# A fitted model's guesses for real and hypothetical materials

Q: What does ML-DFT (r2SCAN) give for Sc2Zr2O5S2 (#139) (evaluated at temperature T = 300 K)?
A: The frequency below which heat is carried (50%) is 77.7 cm-1.

Task: estimate the ML-r2SCAN+rVV10 result for GaOF (Pmmn) (at 300 K).
Answer: frequency below which heat is carried (50%) 80.0 cm-1

Task: estimate the ML-r2SCAN+rVV10 result for CaGaAlS4 (#63) (evaluated at temperature T = 300 K).
Answer: frequency below which heat is carried (50%) 56.6 cm-1

Task: estimate the ML-DFT (r2SCAN) result for TiGe23N32 (#215) (evaluated at temperature T = 300 K).
Answer: frequency below which heat is carried (50%) 92 cm-1

Q: What does ML-DFT (r2SCAN) give for Sr3Ga2N4 (#12) (evaluated at temperature T = 300 K)?
A: The frequency below which heat is carried (50%) is 61.6 cm-1.

Task: estimate the ML-r2SCAN+U result for ScIO3 (#62) (evaluated at temperature T = 300 K).
Answer: frequency below which heat is carried (50%) 62.4 cm-1

Task: estimate the ML-r2SCAN+rVV10 result for BaCaSrP2 (#4) (evaluated at temperature T = 300 K).
Answer: frequency below which heat is carried (50%) 32.5 cm-1

Q: What does ML-r2SCAN+rVV10 give for K2GeTe3 (#44) (evaluated at temperature T = 300 K)?
A: The frequency below which heat is carried (50%) is 24.8 cm-1.